Surrogate-model predictions

hexagonal MgB₂(10-10)/rhombohedral CrGeTe₃(0001) interface; ML-predicted r2SCAN+rVV10 (remark: this method failed a lab check: work of separation); work of separation: 1.27 J/m²
cubic AlP(110)/tetragonal BaTe₃(100) interface; ML-predicted r2SCAN+rVV10; work of separation: 0.43 J/m²
cubic Si(111)/rhombohedral RbDyO₂(10-14) interface; ML-predicted r2SCAN+rVV10; work of separation: 1.43 J/m²
orthorhombic RuB₂(110)/cubic LaS(100) interface; ML-predicted r2SCAN+rVV10; work of separation: 1.9 J/m²
hexagonal ZrNi₃(10-10)/β-Mo₂N(100) interface; ML-predicted r2SCAN+rVV10; work of separation: 3.89 J/m²
hexagonal Ru(0001)/tetragonal Na₂HgO₂(001) interface; ML-predicted r2SCAN+rVV10 (remark: this method failed a lab check: work of separation); work of separation: 0.67 J/m²
tetragonal Ni₃P(110)/cubic TiRu(110) interface; ML-predicted r2SCAN+rVV10; work of separation: 3.96 J/m²
tetragonal HfH₂(112)/rhombohedral YOF(0001) interface; ML-predicted r2SCAN+rVV10 (remark: this method failed a lab check: work of separation); work of separation: 1.2 J/m²